Machine-learning estimates, not calculations

Compound, Method, Ideal work of separation [J m-2]
Fd-3m TiW(100) [bcc (100)] on Pm-3m Ti3AlN(100), ML-predicted r2SCAN+rVV10, 3.34
cubic Ca (100) deposited on rutile IrO2 (101), ML-predicted r2SCAN+rVV10, 3.75